Estimates, from a fitted model

Columns: ML-estimated forbidden gap [eV]; ML-estimated incompressibility [GPa]; ML-estimated α_L [10⁻⁶/K]; ML-estimated highest optical phonon frequency [cm^-1]; ML-estimated formation enthalpy [eV per atom]
Sr0.1Ca0.9F2, 11.07, 80, 19.8, 374, -4.2
BaCu2Ge0.06Sn0.94S4, 2.05, 56, 11.6, 370, -1.0
La1.02Bi0.98S3 (C2/m, no. 12), 0.96, 58, 14.0, 296, -1.4
K2Pt3S4, 1.85, 26, 26.3, 382, -0.76
Pb2(BO3)Br, 3.58, 30, 18.1, 1262, -1.7
RbCoO2, 1.40, 62, 17.3, 698, -1.5
Ba0.05Sr0.95FBiS2, 1.06, 54, 18.0, 340, -1.9
MnSe2Zn, 2.88, 56, 6.9, 226, -0.8
SrNd2MnO6, 2.02, 140, 10.6, 664, -3.2
Ce3Si2BrO8, 3.58, 120, 8.6, 940, -3.5
Ba3Bi0.95NSb0.05, 0.84, 30, 14.6, 406, -1.0
Cs4NiTe3O12, 3.29, 42, 22.1, 784, -1.6
Zn0.12Cd3.88Co0.005GeS6 (Cc, no. 9), 2.53, 46, 7.4, 386, -0.69
Cs2HgI3, 3.33, 11, 39.2, 119, -1.3
Nd3SbO7, 4.44, 150, 9.1, 742, -3.2
Nd2HfS4.75O0.25, 1.73, 90, 12.4, 405, -2.3
Mg4GeP4H8O20, 7.14, 71, 12.1, 2821, -2.2
GeSb4Te6.3Se0.7 (P-3m1), 0.43, 37, 18.7, 171, -0.16
Al0.62Cd0.55Sb0.45Te0.38, 1.58, 44, 8.3, 329, -0.33
RbNa2TaC2O7, 4.22, 45, 21.8, 1433, -2.2
Ta5Fe3BO18, 2.64, 200, 4.2, 1057, -2.7
Tl6CuTe2O9.5S0.5, 2.18, 32, 18.8, 842, -1.0
Cu0.3Na0.7GaTe2, 1.13, 27, 21.9, 236, -0.61
K2Sn(AsO3)2, 3.83, 44, 23.3, 783, -1.8